These calculated values have been blurred a little, so none is exact

| crystal | symmetry | case | functional | remark | +4/+3 charge-state transition energy above the VBM [eV] |
|---|---|---|---|---|---|
| alpha-Al2O3 | R-3c | N replacing an O atom | approximate HSE06 | N_O(+4) may not be converged | 0.37 |